Output of a DFT surrogate for materials that may not exist (not first-principles results)

Tl2NiTiO6 [P21/c, No. 14]
functional: ML-hybrid DFT (HSE06)
birefringence: 0.088

In4Sn2RhSi2O9 [I4/mmm, No. 139]
functional: ML-r2SCANh, of the electrons alone, at long wavelengths
birefringence: 0.083

Sr2MnO4 [Pbam, No. 55]
functional: ML-hybrid DFT (HSE06)
birefringence: 0.273

RbCu2ScB2S6 [P63/m, No. 176]
functional: ML-HSE06, of the electrons alone, at long wavelengths
birefringence: 0.534

Zn3WO6 [R-3]
functional: ML-DFT (r2SCAN)
birefringence: 0.033

TiFeIrAl [F-43m, No. 216]
functional: ML-hybrid DFT (HSE06)
birefringence: 0.000

Sm2TiMoO8 [I-4]
functional: ML-hybrid DFT (HSE06)
birefringence: 0.060

BaCoMoO6 [P312, No. 149]
functional: ML-r2SCAN+U
birefringence: 0.591

Mg3Ga8As10 [P3m1, No. 156]
functional: ML-DFT (r2SCAN)
birefringence: 0.060

PtSiO3 [P2/c, No. 13]
functional: ML-r2SCAN0, of the electrons alone, at long wavelengths
birefringence: 0.251

K2Cs(NH2)3 [P42/m, No. 84]
functional: ML-hybrid DFT (HSE06)
birefringence: 0.019

AuP2O6 [C2/c, No. 15]
functional: ML-r2SCAN and HSE06
birefringence: 0.175

YMnO4 [P21]
functional: ML-r2SCANh, of the electrons alone, at long wavelengths
birefringence: 0.219

CaZnHf2O6 [C2/c, No. 15]
functional: ML-hybrid DFT (HSE06)
birefringence: 0.063

CuInAsO5 [P42/m, No. 84]
functional: ML-r2SCAN and r2SCAN+rVV10
birefringence: 0.086

RbLiLaTaO5 [P4/nmm, No. 129]
functional: ML-r2SCAN, of the electrons alone, at long wavelengths
birefringence: 0.051

NaMgCl3 [P4/mbm, No. 127]
functional: ML-DFT (r2SCAN)
birefringence: 0.007

SrCdS2 [Pna21]
functional: ML-B3LYP, of the electrons alone, at long wavelengths
birefringence: 0.043

MnGa2O4 [Fd-3m, No. 227]
functional: ML-r2SCAN+U and HSE06
birefringence: 0.000

ordered Sc0.25Ga0.75N [Cm, No. 8]
functional: ML-hybrid DFT (HSE06)
birefringence: 0.040

Mg2Zn5Se5O2 [Cc]
functional: ML-r2SCANh, of the electrons alone, at long wavelengths
birefringence: 0.041

ScFe2O4 [Pm, No. 6]
functional: ML-r2SCAN+U and HSE06
birefringence: 0.421

MgMn2SbS4 [I-42d]
functional: ML-r2SCAN, of the electrons alone, at long wavelengths
birefringence: 0.100

perovskite CeRhO3
functional: ML-hybrid DFT (HSE06)
birefringence: 0.095